Task: estimate the ML-r2SCAN meta-GGA result for TiNi5Pt6 in Cmmm.
Answer: rms Fermi velocity 3.64 ×10⁵ m/s

Q: What does ML-r2SCAN meta-GGA give for ZrVCo2Sn4 in P4mm?
A: The rms Fermi velocity is 2.75 ×10⁵ m/s.

Q: What does ML-r2SCAN meta-GGA give for Nd2Sc4Mo9As3 in R-3m?
A: The rms Fermi velocity is 2.74 ×10⁵ m/s.

Task: estimate the ML-r2SCAN+rVV10 result for BaPtP2 in P4/nmm.
Answer: rms Fermi velocity 6.60 ×10⁵ m/s

Q: What does ML-r2SCAN meta-GGA give for PdIrNi2 in R3m?
A: The rms Fermi velocity is 3.61 ×10⁵ m/s.

Task: estimate the ML-r2SCAN meta-GGA result for ZnGaFeCoN in C2.
Answer: rms Fermi velocity 2.46 ×10⁵ m/s

Task: estimate the ML-r2SCAN meta-GGA result for Sc2FePtB in P4/mmm.
Answer: rms Fermi velocity 4.32 ×10⁵ m/s

Task: estimate the ML-r2SCAN meta-GGA result for La3In3Al in C2/m.
Answer: rms Fermi velocity 2.49 ×10⁵ m/s

Q: What does ML-r2SCAN meta-GGA give for Y2Pt4In3Si in P-4m2?
A: The rms Fermi velocity is 5.79 ×10⁵ m/s.

Q: What does ML-r2SCAN meta-GGA give for MgY2As3N6 in C2/m?
A: The rms Fermi velocity is 3.87 ×10⁵ m/s.

Task: estimate the ML-r2SCAN meta-GGA result for Cu2Pd2PtAu in P4/nmm.
Answer: rms Fermi velocity 5.82 ×10⁵ m/s

Task: estimate the ML-r2SCAN meta-GGA result for Pt2ZnCr2 in Immm.
Answer: rms Fermi velocity 3.73 ×10⁵ m/s

Task: estimate the ML-r2SCAN meta-GGA result for ZnZrPd4Ga2 in P-6m2.
Answer: rms Fermi velocity 5.31 ×10⁵ m/s

Task: estimate the ML-r2SCAN+rVV10 result for Ba2AuS3 in Immm.
Answer: rms Fermi velocity 9.4 ×10⁵ m/s

Q: What does ML-r2SCAN meta-GGA give for Sc3Sn4Bi in I4/mcm?
A: The rms Fermi velocity is 4.07 ×10⁵ m/s.

Task: estimate the ML-r2SCAN meta-GGA result for Ca3PaAl4Ag3Pd2 in Cmcm.
Answer: rms Fermi velocity 3.55 ×10⁵ m/s

Q: What does ML-r2SCAN meta-GGA give for Mg4Ti in Ibam?
A: The rms Fermi velocity is 4.63 ×10⁵ m/s.

Q: What does ML-r2SCAN meta-GGA give for Tb2Mn12P7 in P-6?
A: The rms Fermi velocity is 1.30 ×10⁵ m/s.

Q: What does ML-r2SCAN meta-GGA give for Sc3In3MnSb2 in P-62m?
A: The rms Fermi velocity is 2.61 ×10⁵ m/s.

Q: What does ML-r2SCAN meta-GGA give for Sc3Au5Al in P-6m2?
A: The rms Fermi velocity is 4.30 ×10⁵ m/s.

Task: estimate the ML-r2SCAN meta-GGA result for TiRhAu in P4/nmm.
Answer: rms Fermi velocity 3.85 ×10⁵ m/s

Q: What does ML-r2SCAN meta-GGA give for ordered Y2Sn0.5Ge0.5C in P-6m2?
A: The rms Fermi velocity is 7.80 ×10⁵ m/s.

Q: What does ML-r2SCAN meta-GGA give for Rh5Zn5Ga2 in P-1?
A: The rms Fermi velocity is 5.90 ×10⁵ m/s.

Task: estimate the ML-r2SCAN meta-GGA result for YPtCu in P-6m2.
Answer: rms Fermi velocity 5.51 ×10⁵ m/s

Q: What does ML-r2SCAN meta-GGA give for MoCr4Ga in F-43m?
A: The rms Fermi velocity is 4.56 ×10⁵ m/s.

Task: estimate the ML-r2SCAN meta-GGA result for Sc4RhAu2Ge in R-3m.
Answer: rms Fermi velocity 4.85 ×10⁵ m/s

Q: What does ML-r2SCAN+rVV10 give for AgSn2Sb2 in P4/mmm?
A: The rms Fermi velocity is 10.0 ×10⁵ m/s.

Task: estimate the ML-r2SCAN meta-GGA result for CuCr5Se8 in P21.
Answer: rms Fermi velocity 1.99 ×10⁵ m/s

Task: estimate the ML-r2SCAN meta-GGA result for Tb5Al3Zn6Rh7 in P4/mmm.
Answer: rms Fermi velocity 4.13 ×10⁵ m/s

Task: estimate the ML-r2SCAN+rVV10 result for PdGa2Te4 in P-42m.
Answer: rms Fermi velocity 4.53 ×10⁵ m/s

Task: estimate the ML-r2SCAN meta-GGA result for Sc2Al15Cu3Pt6Rh in Cm.
Answer: rms Fermi velocity 5.37 ×10⁵ m/s

Task: estimate the ML-r2SCAN meta-GGA result for Zn5InTi4 in P4/mmm.
Answer: rms Fermi velocity 4.48 ×10⁵ m/s